Estimates, from a fitted model

Columns: ML-estimated shear modulus [GPa]; ML-estimated thermal conductivity [W/mK]
Bi2Eu3: 21.7 1.57
CrP3Se9 (P2_1/c): 10.5 1.79
La0.01Pr5.99Mn23C: 42.5 2.87
KEuBr0.08F3.92: 23.8 2.58
Sb0.85I0.15F3: 10.6 0.91
BaKN: 11.4 1.69
Cu2Ga0.05Si0.95Se3: 24.4 1.51
B2C2Sc: 111 56
Fe2Ga: 62 20.4
CaCo0.369Ni1.471Pd0.1As2 (I4/mmm): 40.1 17.2
O6SiSnSr2: 98 3.71
Fe0.39Ni0.61O: 70 10.6
PSi1.336Sn0.334: 39.4 7.1
BaCoGe2O6: 41.0 2.30
Ge3IrNd: 51 18.4
CrNbW: 83 32.8
Sr2Mn(PO4)2·2H2O: 32.8 1.48
Mg0.17Cd0.83: 17.8 71
Mg2Zn0.055Si0.44Sn0.495Bi0.01: 37.6 2.94
RbYNiF6: 29.2 1.99
BAs0.7P0.3: 140 278
CGeS2: 10.2 5.01
BaBi2O7Sm2: 43.5 1.02
Si6.76Sb5.24S4 (Im-3): 18.0 4.46